Estimates from a network trained on simulations (not first-principles results).

Ni₀.₄₇Co₀.₂₁Fe₀.₁₆B₀.₁₆ amorphous alloy was studied in ML-r²SCAN (remark: a learned potential made the glass; the modulus is about 15% above a fully relaxed glass's), where its Young's modulus of elasticity equals 143 GPa.
Within ML-r2SCAN+rVV10 with HSE06 band edges, 1L ZrNCl in contact with Cu(110) (remark: this method failed a lab check) is found to have an n-type Schottky barrier of 0.05 eV.
Within ML-r2SCAN on a learned potential's paths, Ca migration by the interstitial mechanism in CaAl2O4 (Fd-3m) (charge: 2, path: the easiest) is found to have an E_m of 0.64 eV.
Within ML-r²SCAN, ScSnSb₃Te₇ (Imm2) is found to have an estimated E_g of 0.37 eV.
Within an ML model of the study of a defect (r2SCAN, against HSE06's band edges), the Lu_Mg defect in Mg₁₄HgCdO₁₆ (P4/mmm) (remark: further charges may be stable) is found to have a mid-gap defect formation energy in the most favourable chemical-potential limit of 1.49 eV.
the MgCO₃(101̄4)–TiN(001) interface was studied in ML-r2SCAN+rVV10 with HSE06 band edges, where its n-type Schottky barrier equals 1.39 eV.
Within ML-r2SCAN+rVV10, monolayer ZrNCl on VN(100) is found to have an unrelaxed separation energy per unit area of 0.54 J/m².
Within ML-r2SCAN+rVV10, hexagonal Tm(0001) covered by hexagonal ZnO(112̄0), fit 2 (remark: this method failed a lab check) is found to have a work of separation W_sep of 3.73 J/m².
As2Se2S (R-3m) was studied in ML-GW (G₀W₀@HSE06), where its estimated E_g equals 0.85 eV.
In0.5Al0.3125Ga0.1875As/Al0.25Ga0.75Sb on GaAs(001) was studied in ML-HSE06 + SOC (remark: this method failed a lab check), where its valence band offset ΔE_v (positive if lower in the second layer) equals -1.05 eV.
Pd(111) on Ta2C(0001) (anti-CdI2 structure) was studied in ML-r2SCAN+rVV10 (remark: this method failed a lab check), where its work of separation W_sep equals 5.62 J/m².
Within ML-HSE, the N_O defect in alpha-La₂WO₆ (remark: further charges may be stable) is found to have a (+/0) thermodynamic transition level above the valence band edge of 1.73 eV.